At the ML-HSE06 level, triclinic C<sub>15</sub>H<sub>14</sub>InNOS (P-1, No. 2) shows an estimated band gap of 3.29 eV.
At the ML-r2SCAN+U level, the (100) surface of Ti12Sb2O21 (P2/c) shows an ionization energy of 4.93 eV.
According to ML-r2SCAN with HSE06 band edges, zinc incorporated on the indium sublattice in orthorhombic ScAl<sub>2</sub>InO<sub>6</sub> (Cmm2, No. 35) (in the growth that favours it most) (remark: further charges may be stable) has a formation energy with Fermi level in mid gap of 0.52 eV.
At the ML-r2SCAN level, a (101) slab of monoclinic Cu<sub>2</sub>ScTe<sub>3</sub> (C2/m, No. 12) shows a work function of 5.16 eV.
At the ML model of a dielectric-dependent hybrid with spin–orbit coupling level, BaZr0.5Sn0.5O3/K0.5Na0.5SbO3 on Sr0.5Pb0.5SnO3(001) (remark: this method failed a lab check) shows an electron barrier from the first layer into the second of -4.04 eV.
According to ML-r2SCAN, tetragonal ordered Mg<sub>0.5</sub>Zn<sub>0.5</sub>Te<sub>0.125</sub>S<sub>0.875</sub> (P-4m2, No. 115) has an electronic permittivity of 4.76.
At the ML-r2SCAN level, rhombohedral Li<sub>6</sub>YbAl<sub>2</sub> (R-3m, No. 166) shows a formation energy of -0.13 eV/atom.
According to ML-r2SCAN+rVV10, orthorhombic Na<sub>3</sub>HgI<sub>2</sub>Br<sub>3</sub> (Immm, No. 71) has a mean electron effective mass of 0.43 m_e.